These calculated values have been blurred a little, so none is exact

With approximate HSE, we obtain for a magnesium atom occupying an aluminum lattice site paired with a magnesium atom occupying an aluminum lattice site (Mg_Al–Mg_Al) in theta-aluminium oxide a (0/+1) defect level above the top of the valence band of 0.88 eV.
Calculations on Li on Ga's site next to Sn on Ga's site in wurtzite GaN (space group P63mc) with approximate HSE yield a (−1/0) defect level above the top of the valence band of 0.6 eV.
With approximate HSE, we obtain for Nb on W's site next to a vacancy of W in 2H-WS2 (space group P63/mmc) (remark: Nb_W–v_W(-3) may not be converged) a (−3/−2) defect level above the top of the valence band of 1.16 eV.
With approximate HSE, we obtain for a substitutional sulfur dopant paired with a substitutional indium dopant (S_Ge–In_Ge) in diamond-cubic germanium (space group Fd-3m) (remark: a level of In_Ge–S_Ge(-1) may be missing) a (−1/0) defect level above the top of the valence band of 1.08 eV.
Calculations on a gallium vacancy defect paired with a lithium atom occupying a zinc lattice site (v_Ga–Li_Zn) in indium gallium zinc oxide (InGaZnO4) (space group P2/m) (long-range-ordered alloy) with approximate HSE (remark: the host may rearrange around Li_Zn–v_Ga(-1); Li_Zn–v_Ga(-3) can rearrange into a lower defect; Li_Zn–v_Ga can rearrange into a lower defect) yield a (−3/−1) defect level above the top of the valence band of 2.35 eV.
With approximate HSE, we obtain for Nb on Hf's site next to S on O's site in monoclinic HfO2 (space group P21/c) (remark: a level of Nb_Hf–S_O may be missing) a (0/+1) defect level above the top of the valence band of 3.74 eV.
Calculations on an oxygen vacancy defect (v_O) in quartz-type germanium oxide with approximate HSE yield a (0/+2) defect level above the top of the valence band of 2.2 eV.
Calculations on Sc on Mg's site next to Sc on Mg's site in MgO (space group Fm-3m) with approximate HSE yield a (+1/+2) defect level above the top of the valence band of 5.08 eV.
With approximate HSE, we obtain for a titanium atom occupying a gallium lattice site paired with a beryllium atom occupying a gallium lattice site (Ti_Ga–Be_Ga) in beta-gallia (space group C2/m) (remark: the host may rearrange around Be_Ga–Ti_Ga(+2)) a (+1/+2) defect level above the top of the valence band of 0.13 eV.
Calculations on Y on Al's site next to interstitial N in wurtzite AlN (space group P63mc) with approximate HSE yield a (0/+1) defect level above the top of the valence band of 1.38 eV.
Calculations on an interstitial nickel atom paired with a substitutional sulfur dopant (Ni_i–S_Si) in diamond cubic elemental silicon with approximate HSE (remark: S_Si–Ni_i(-1) has rearranged away from the named sites) yield a (−1/0) defect level above the top of the valence band of 0.73 eV.
Calculations on a vacancy of Ti next to interstitial H in rutile TiO2 (space group P42/mnm) with approximate HSE (remark: sensitive to the host's soft mode; the host may rearrange around v_Ti–H_i(+1)) yield a (−3/+1) defect level above the top of the valence band of 1.1 eV.
Calculations on a zinc atom occupying a copper lattice site paired with a chlorine atom occupying an oxygen lattice site (Zn_Cu–Cl_O) in cuprite (dicopper oxide) with approximate HSE (remark: the host may rearrange around Cl_O–Zn_Cu(-1)) yield a (−1/0) defect level above the top of the valence band of 1.21 eV.
Calculations on a phosphorus atom occupying a carbon lattice site paired with a magnesium atom occupying a silicon lattice site (P_C–Mg_Si) in 4H-carborundum with approximate HSE yield a (+1/+2) defect level above the top of the valence band of 0.4 eV.
Calculations on a tantalum atom occupying a zirconium lattice site paired with a magnesium atom occupying a zirconium lattice site (Ta_Zr–Mg_Zr) in monoclinic zirconium oxide (space group P21/c) with approximate HSE (remark: the host may rearrange around Mg_Zr–Ta_Zr(+2); the host may rearrange around Mg_Zr–Ta_Zr(+1)) yield a (+1/+2) defect level above the top of the valence band of 0.44 eV.
Calculations on an oxygen vacancy defect paired with an yttrium atom occupying a hafnium lattice site (v_O–Y_Hf) in hafnium zirconate (HfZrO4) (space group Pc) (long-range-ordered alloy) with approximate HSE yield a (−1/0) defect level above the top of the valence band of 4.64 eV.
With approximate HSE, we obtain for a tin atom occupying a zinc lattice site paired with an indium atom occupying a zinc lattice site (Sn_Zn–In_Zn) in wurtzite zinc monoxide a (+1/+2) defect level above the top of the valence band of 2.03 eV.
With approximate HSE, we obtain for a nitrogen atom occupying an oxygen lattice site paired with an aluminum atom occupying an indium lattice site (N_O–Al_In) in bixbyite indium sesquioxide (space group Ia-3) (remark: the host may rearrange around Al_In–N_O(+5); Al_In–N_O(+5) may not be converged; the host may rearrange around Al_In–N_O(+4)) a (+4/+5) defect level above the top of the valence band of 0.16 eV.